{"formula": "triclinic C14Na7N4O12K", "sg": "P-1, triclinic", "xc": "ML-r2SCAN+rVV10", "CBM effective mass [m_0]": 11}
{"formula": "monoclinic Mo3Br8O3F4", "sg": "C2/m, monoclinic", "xc": "ML-r2SCAN+rVV10", "CBM effective mass [m_0]": 5}
{"formula": "K2Au2PaTe4", "sg": "C2/m", "case": "Dy on K's site", "xc": "ML-DFT-HSE06", "remark": "further charges may be stable; 4f levels left out", "(0/-) defect level above the top of the valence band [eV]": 1.3}
{"formula": "Ga2AsSb–a-Al2Hf2O7 interface", "xc": "ML-r2SCAN with hybrid band edges", "remark": "a learned potential made the glass; this method failed a lab check", "conduction band offset Ec(Al2Hf2O7) − Ec(Ga2AsSb) [eV]": 2.7}
{"formula": "pentatitanium trisilicide (10−10) (Mn5Si3 type) covered by cobalt(0001)", "xc": "ML-r2SCAN+rVV10", "remark": "this method failed a lab check", "work of separation (WoS) [J m-2]": 4.2}
{"formula": "hexagonal Fe3NiP2 (11-21) surface", "sg": "P-62m, hexagonal", "xc": "ML-DFT-r2SCAN", "work function Φ [eV]": 4.6}
{"formula": "PbSn0.75Zr0.25O3/SrSn0.75Zr0.25O3 heterojunction on NaNbO3(001)", "xc": "an ML model of a dielectric-dependent hybrid + SOC", "remark": "this method failed a lab check", "valence band offset Ev(PbZr0.25Sn0.75O3) − Ev(SrZr0.25Sn0.75O3) [eV]": 1.3}
{"formula": "In0.5625Ga0.4375As0.125P0.875/Si0.5Ge0.375Sn0.125 on InP(001)", "xc": "ML-HSE06 + SOC", "remark": "this method failed a lab check", "conduction band offset Ec(Si0.5Ge0.375Sn0.125) − Ec(In0.5625Ga0.4375As0.125P0.875) [eV]": -0.2}
{"formula": "cubic Tb4Ir7Ge6", "sg": "Im-3m, cubic", "xc": "ML-DFT-r2SCAN", "modulus of rigidity [GPa]": 103}
{"formula": "1L-PdSe2/1T-TaS2 interface", "xc": "ML-r2SCAN+rVV10 with HSE06 band edges", "remark": "this method failed a lab check", "n-type Schottky barrier height [eV]": 1.4}
{"formula": "lanthanum aluminate (11−20) (rhombohedral perovskite type) covered by thallium(0001)", "xc": "ML-r2SCAN+rVV10 with HSE06 band edges", "n-type Schottky barrier height [eV]": 1.3}
{"formula": "LaPd5 in contact with silicon(100), with Al segregation", "xc": "ML-r2SCAN with HSE06 band edges", "remark": "this method failed a lab check", "n-type Schottky barrier height [eV]": 0.6}
{"formula": "F-43m NdPdBi(110) on Pnma GeS(100), fit 2", "xc": "ML-r2SCAN+rVV10", "remark": "this method failed a lab check", "work of interfacial separation [J m-2]": 0.8}
{"formula": "La2Sc4Si6O21", "sg": "C2/m", "xc": "ML-r2SCAN, quasi-harmonic to first order", "mean linear thermal expansion coefficient at 300 K from r2SCAN [ppm/K]": 3}
{"formula": "YGa6 on AlN(0001)", "xc": "ML-r2SCAN with HSE06 band edges", "remark": "this method failed a lab check", "n-type Schottky barrier height [eV]": 2.2}
{"formula": "β-In0.25Al0.75GaO3/β-Ga1.25Al0.75O3 heterojunction on β-Al0.75Ga1.25O3(−201)", "xc": "an ML model of a dielectric-dependent hybrid + SOC", "remark": "this method failed a lab check", "valence band offset Ev(β-Al0.75In0.25GaO3) − Ev(β-Al0.75Ga1.25O3) [eV]": 0.2}